Sr(111) on CaF2(111) (fluorite structure) | ML-r²SCAN+rVV10 (remark: this method failed a lab check) | interfacial cleavage energy: 0.38 J/m^2
Gd2Hf2O7 (Pnma), (010) surface, from the bulk band edges | ML-DFT-r2SCAN | ionization energy: 4.90 eV
interface between rhodium(111) and tantalum carbide (001) | ML-r²SCAN+rVV10 (remark: this method failed a lab check) | interfacial cleavage energy: 3.87 J/m^2
rhombohedral KRhF6 (R-3, No. 148) | ML-DFT-HSE06 | electronic dielectric constant: 2.53
rhombohedral KNb3O6(TeO3)2 (R32, No. 155) | ML-r²SCANh | electronic dielectric constant: 4.31
silicon(110) covered by strontium orthotitanate (110) | ML-r²SCAN+rVV10 (remark: this method failed a lab check) | work of separation (WoS): 1.77 J/m^2
Ag8In3 (C2/m), neutral In vacancy, In-rich | ML-DFT-r2SCAN | ΔE_f: 0.75 eV
SrBaFeO2At2 (P21) | ML-r²SCAN+U+rVV10 | estimated VBM–CBM gap: 2.45 eV